Compound & Symmetry & Functional & Elastic constant (C66) [GPa] \\
\hline
orthorhombic YRh$_{2}$PtGe & #63 & ML-DFT (r2SCAN) & 59.7 \\
orthorhombic BaCd$_{2}$RuO$_{5}$ & #71 & ML-DFT (r2SCAN) & 41.4 \\
TbP5O14 & P1 & ML-r2SCAN+U & 39.5 \\
orthorhombic Bi$_{3}$GeSe$_{2}$ & #71 & ML-DFT (r2SCAN) & 10.8 \\
orthorhombic NiRuPt$_{2}$ & #26 & ML-DFT (r2SCAN) & 104.2 \\
triclinic P$_{9}$Se$_{8}$ & #1 & ML-DFT (r2SCAN) & 6.3 \\
tetragonal Cu$_{3}$Si$_{8}$P$_{4}$Pd$_{9}$Pt$_{6}$ & #115 & ML-DFT (r2SCAN) & 59.0 \\
C2H10Ga2Mn4N2O12 & P-1 & ML-r2SCAN+rVV10 & 27.3 \\
monoclinic Zr$_{4}$Ta$_{2}$C$_{5}$ & #12 & ML-DFT (r2SCAN) & 156.5 \\
tetragonal V$_{2}$GaSn & #129 & ML-DFT (r2SCAN) & 66.9 \\
Sc3RuGa2SiP2 & Amm2 & ML-DFT (r2SCAN) & 90.4 \\
tetragonal MgFeNiSi$_{2}$ & #119 & ML-DFT (r2SCAN) & 61.6 \\
orthorhombic Cu$_{4}$Se$_{3}$Si & #65 & ML-DFT (r2SCAN) & 19.2 \\
tetragonal Ti$_{2}$Ni$_{9}$Zn & #123 & ML-DFT (r2SCAN) & 137.7 \\
tetragonal NbS$_{2}$Cl$_{2}$ & #105 & ML-r2SCAN+rVV10 & 31.7 \\
orthorhombic FrClO$_{4}$ & #62 & ML-DFT (r2SCAN) & 6.3 \\
orthorhombic CsBa$_{2}$Au$_{3}$ & #63 & ML-DFT (r2SCAN) & 9.5 \\
Np2Mn2AlCo4Cu & P4/mmm & ML-DFT (r2SCAN) & 53.9 \\
triclinic C$_{20}$H$_{40}$Te$_{4}$Nb$_{2}$ & #2 & ML-r2SCAN+rVV10 & 7.2 \\
triclinic La$_{7}$ScRe$_{8}$O$_{40}$ & #2 & ML-DFT (r2SCAN) & 22.2 \\
tetragonal Nb$_{4}$AlTh$_{2}$ & #140 & ML-DFT (r2SCAN) & 34.8 \\
monoclinic CoAs$_{4}$ & #12 & ML-DFT (r2SCAN) & 73.7 \\
monoclinic La$_{4}$Sn$_{5}$Ru$_{2}$ & #10 & ML-DFT (r2SCAN) & 32.1 \\
Zn3Cu & Cmmm & ML-DFT (r2SCAN) & 63.7 \\